A fitted model's guesses for possibly hypothetical materials (not calculations)

formula  space group  case  theory  remark  result
In0.25Ga0.75As0.25P0.75/AlP interface on a (110) Al0.49Ga0.51As substrate  -  -  ML-HSE06 with spin–orbit coupling  this method failed a lab check  VBM of the first layer relative to the second layer 0.61 eV
MgZn4CdTe6  P-421m  -  ML-r2SCAN+rVV10  -  bulk modulus 47.1 GPa
glassy Si-B-Ba-O-N (cation ratio Si:B:Ba = 66:27:7, N/(N+O) = 0.17)  -  -  ML-DFT (r2SCAN)  a learned potential made the glass  ε_s 5.18
glassy Si-Ta-Y-O-N (cation ratio Si:Ta:Y = 82:11:7, N/(N+O) = 0.25)  -  -  an ML model of a learned potential  -  density 3.31 g/cm3
amorphous Sb oxynitride with 32% N  -  -  ML-DFT (r2SCAN)  a learned potential made the glass  formation energy -1.17 eV per atom
Ba2SrCa2Ge2N6  No. 12  -  ML-DFT (r2SCAN)  -  modulus of rigidity 37.3 GPa
glassy Al0.4Si0.37Y0.23Ox  -  -  ML-r2SCAN with HSE06's shift  a learned potential made the glass; this method failed a lab check  predicted Tauc gap 6.33 eV
C14H6CoKN2O8  No. 88  Co–K antisite pair, charge: 0  ML-DFT (r2SCAN)  -  formation energy of a close antisite pair 4.56 eV